(001)-oriented PdNbTaO₇ surface [P1̄, #2]
functional: ML-r2SCAN
ionization energy: 7.5 eV

BaAu2Te2 [I41/amd], (100) surface
functional: ML-r2SCAN+rVV10
ionization energy: 4.9 eV

(001)-oriented Ca₂LiBr₂Cl₂F surface [P1̄, #2]
functional: ML-r2SCAN+rVV10
ionization energy: 7.8 eV

(001)-oriented Pt₂AgUS₆ surface [Pnma, #62]
functional: ML-r2SCAN+rVV10
ionization energy: 5.4 eV

(112̄0)-oriented germanium carbide surface [P3m1, #156]
functional: ML-r2SCAN
ionization energy: 5.4 eV

(120)-oriented ordered NaSn₀.₅Ge₀.₅P surface [Pmc2₁, #26]
functional: ML-r2SCAN+rVV10
ionization energy: 3.8 eV

(100)-oriented ordered GeTe₀.₅Se₀.₅Pt surface [P1, #1]
functional: ML-r2SCAN
ionization energy: 5.3 eV

(111)-oriented HgMg₂As₂ surface [Ibca, #73]
functional: ML-r2SCAN
ionization energy: 4.6 eV

(100)-oriented lithium indium disulfide surface [Pna2₁, #33]
functional: ML-r2SCAN
ionization energy: 6.3 eV

SrZn3Se4 [Cmmm], (151) surface
functional: ML-r2SCAN
ionization energy: 5.1 eV

NaCu3S2 [Fd-3m], (111) surface
functional: ML-r2SCAN+rVV10
ionization energy: 4.0 eV

(010)-oriented Sr₄Zn₉Ge₂PbO₁₈ surface [Cmcm, #63]
functional: ML-r2SCAN
ionization energy: 5.0 eV